Estimates for ideal, clean interfaces

When Sm (0001)/VIr3 (111) is calculated with surrogate r²SCAN+rVV10, the interfacial work of separation is 3.97 J/m2.

When Ca (100)/Bi2TeO5 (100) is calculated with surrogate r²SCAN+rVV10 (remark: this method failed a lab check: work of separation), the interfacial work of separation is 1.63 J/m2.

When CuGaO2 (01-12)/ZnCl2 (100) is calculated with surrogate r²SCAN+rVV10, the interfacial work of separation is 0.83 J/m2.

When R-3m SrNiF6(11-20) on C2/c Nb2O5(100) is calculated with surrogate r²SCAN+rVV10, the interfacial work of separation is 0.49 J/m2.

When NiSi (011)/Ar (111) is calculated with surrogate r²SCAN+rVV10 (remark: this method failed a lab check: work of separation), the interfacial work of separation is 0.16 J/m2.

We ran surrogate r²SCAN+rVV10 on Ni(001) on YSi(010) (CrB structure) (remark: this method has passed no lab check, and failed one on pairs that react) and found that its interfacial work of separation is 3.19 J/m2.

When P63/mmc Ti(0001) on I41/amd Mo2N(101) is calculated with surrogate r²SCAN+rVV10, the interfacial work of separation is 5.04 J/m2.

When ScAs (100)/BaSrTi2O6 (110) [perovskite (100)] is calculated with surrogate r²SCAN+rVV10 (remark: this method failed a lab check: work of separation), the interfacial work of separation is 1.79 J/m2.

We ran surrogate r²SCAN+rVV10 on SiTe2 (0001)/V2C (010) and found that its interfacial work of separation is 2.62 J/m2.

We ran surrogate r²SCAN+rVV10 on P63/mmc Nb4AlC3(0001) on P4/mmm CuAu(110) and found that its interfacial work of separation is 4.17 J/m2.

We ran surrogate r²SCAN+rVV10 on Ti3O (0001)/SrCuAs (0001) (remark: this method failed a lab check: work of separation) and found that its interfacial work of separation is 1.01 J/m2.

When CuAu (110)/ZnGeN2 (100) is calculated with surrogate r²SCAN+rVV10 (remark: this method failed a lab check: work of separation), the interfacial work of separation is 1.96 J/m2.

We ran surrogate r²SCAN+rVV10 on Pd4Se (100)/CaF2 (110) (remark: this method failed a lab check: work of separation) and found that its interfacial work of separation is 0.65 J/m2.

When FeP2 (101)/SrMg2Sb2 (0001) is calculated with surrogate r²SCAN+rVV10, the interfacial work of separation is 1.24 J/m2.

When TaAs (001)/BAs (110) is calculated with surrogate r²SCAN+rVV10 (remark: this method failed a lab check: work of separation), the interfacial work of separation is 3.48 J/m2.

When R-3m RbDyS2(10-11) on P63mc AlN(10-10) is calculated with surrogate r²SCAN+rVV10, the interfacial work of separation is 0.84 J/m2.

We ran surrogate r²SCAN+rVV10 on Ag3Sn (100)/CoB (110) and found that its interfacial work of separation is 2.63 J/m2.

We ran surrogate r²SCAN+rVV10 on Co2MnGe (100)/ScAs (100) and found that its interfacial work of separation is 3.38 J/m2.

We ran surrogate r²SCAN+rVV10 on R32 Ni3S2(01-12) on Fm-3m GeTe(100) (remark: this method failed a lab check: work of separation) and found that its interfacial work of separation is 1.66 J/m2.

We ran surrogate r²SCAN+rVV10 on LaBi (100)/Sc2Si2O7 (010) (remark: this method failed a lab check: work of separation) and found that its interfacial work of separation is 0.84 J/m2.

When PbS (111)/hexagonal ZnS (0001)A is calculated with surrogate r²SCAN+rVV10, the interfacial work of separation is 0.38 J/m2.

When Ir (111) on top of rutile-type TiO2 (100) is calculated with surrogate r²SCAN+rVV10 (remark: this method failed a lab check: a work of adhesion's change between two substrates), the interfacial work of separation is 0.98 J/m2.

When NdSF (001)/Sb2AsS2 (20-1) is calculated with surrogate r²SCAN+rVV10, the interfacial work of separation is 0.41 J/m2.

We ran surrogate r²SCAN+rVV10 on Pnma Pt2Ge3(100) on R-3m Ba3Nb2O8(0001) (remark: this method failed a lab check: work of separation) and found that its interfacial work of separation is 0.71 J/m2.